Surrogate-model predictions

tetragonal BaZrN2(001) on top of trigonal Se(10-10) by estimated r²SCAN+rVV10 => work of separation (WoS) 0.72 J m⁻²
cubic BaNbO3(110) on top of hexagonal NiSb(10-11) by estimated r²SCAN+rVV10 => work of separation (WoS) 1.22 J m⁻²
tetragonal Ti5Si4(001) on top of cubic MgSe2(100) by estimated r²SCAN+rVV10 (remark: this method failed a lab check: work of separation) => work of separation (WoS) 2.75 J m⁻²
orthorhombic perovskite NdRhO3(100) on top of rhombohedral BiFeO3(11-20) by estimated r²SCAN+rVV10 => work of separation (WoS) 2.99 J m⁻²
trigonal PtSe2(0001) on top of hexagonal Ho(10-11) by estimated r²SCAN+rVV10 => work of separation (WoS) 2.64 J m⁻²
hexagonal Ta3AlC2(0001) on top of cubic PtSn2(111) by estimated r²SCAN+rVV10 => work of separation (WoS) 2.7 J m⁻²
RuAl(110)/TiSi-terminated Ti5Si3(10−11) by estimated r²SCAN+rVV10 (remark: this method has passed no lab check, and failed one on pairs that react) => interfacial cleavage energy 3.67 J m⁻²
hexagonal MoC(10-10) on top of cubic TiIr3(110) by estimated r²SCAN+rVV10 => work of separation (WoS) 5.32 J m⁻²
face-centered cubic Au(111) on top of tetragonal Hf2Si(101) by estimated r²SCAN+rVV10 => work of separation (WoS) 3.56 J m⁻²
cubic LaS(100) on top of defect chalcopyrite ZnIn2Se4(001) by estimated r²SCAN+rVV10 (remark: this method failed a lab check: work of separation) => work of separation (WoS) 1.69 J m⁻²
cubic LaRh2(111) on top of orthorhombic Al4CO4(110) by estimated r²SCAN+rVV10 (remark: this method failed a lab check: work of separation) => work of separation (WoS) 1.88 J m⁻²
Fd-3m Bi2Ir2O7(111) on Pm-3n Nb3Pt(111) by estimated r²SCAN+rVV10 => work of separation (WoS) 4.02 J m⁻²
cubic BaZrO3(100) on top of cubic NaBr(100) by estimated r²SCAN+rVV10 => work of separation (WoS) 0.95 J m⁻²
rhombohedral Ni3S2(10-11) on top of orthorhombic Nb3B4(001) by estimated r²SCAN+rVV10 => work of separation (WoS) 3.29 J m⁻²
tetragonal Hf3Te2(001) on top of orthorhombic GeS(100) by estimated r²SCAN+rVV10 (remark: this method failed a lab check: work of separation) => work of separation (WoS) 0.33 J m⁻²
I-4 ZnAl2Te4(100) on Pbam PbZrO3(001) by estimated r²SCAN+rVV10 => work of separation (WoS) 0.33 J m⁻²
B1 MgO(100) on top of skutterudite IrAs3(100) by estimated r²SCAN+rVV10 => work of separation (WoS) 0.37 J m⁻²
orthorhombic GaO2H(100) on top of cubic SrS(100) by estimated r²SCAN+rVV10 => work of separation (WoS) 0.56 J m⁻²
orthorhombic Pd2B(010) on top of orthorhombic ZrPtGe(001) by estimated r²SCAN+rVV10 => work of separation (WoS) 2.9 J m⁻²
cubic LiCl(100) on top of tetragonal Ba2OTe(001) by estimated r²SCAN+rVV10 => work of separation (WoS) 0.34 J m⁻²
cubic Cu3Au(111) on top of NaCl-type NaI(110) by estimated r²SCAN+rVV10 (remark: this method failed a lab check: work of separation) => work of separation (WoS) 0.56 J m⁻²
Rh(001) on WC-ended W2C(110) (ζ-Fe2N structure) by estimated r²SCAN+rVV10 (remark: this method has passed no lab check, and failed one on pairs that react) => interfacial cleavage energy 5.17 J m⁻²
trigonal SiTe2(0001) on top of MAX-phase Ti2GaN(0001) by estimated r²SCAN+rVV10 => work of separation (WoS) 3.53 J m⁻²
hexagonal CdS(11-20) on top of cubic Xe(100) by estimated r²SCAN+rVV10 => work of separation (WoS) 0.16 J m⁻²
orthorhombic CaAg(010) on top of tetragonal FePt(001) by estimated r²SCAN+rVV10 => work of separation (WoS) 2.47 J m⁻²
bct In(101) on top of cubic Cu3Au(111) by estimated r²SCAN+rVV10 => work of separation (WoS) 2.05 J m⁻²
hexagonal CuS(0001) on top of hexagonal Zr5Al3C(10-11) by estimated r²SCAN+rVV10 => work of separation (WoS) 3.65 J m⁻²
rhombohedral Sb2TeSe2(0001) on top of zircon-type CaCrO4(100) by estimated r²SCAN+rVV10 => work of separation (WoS) 0.3 J m⁻²
cubic Si(110) on top of rhombohedral Ba2PCl(10-14) by estimated r²SCAN+rVV10 => work of separation (WoS) 1.1 J m⁻²
hexagonal Na3Sb(10-10) on top of orthorhombic perovskite YScO3(110) by estimated r²SCAN+rVV10 => work of separation (WoS) 1.1 J m⁻²
SiC(110) [F-43m] on top of tetragonal FeGa3(101) by estimated r²SCAN+rVV10 => work of separation (WoS) 2.96 J m⁻²
hexagonal Ru(10-11) on top of rhombohedral LiTaO3(11-20) by estimated r²SCAN+rVV10 (remark: this method failed a lab check: work of separation) => work of separation (WoS) 1.79 J m⁻²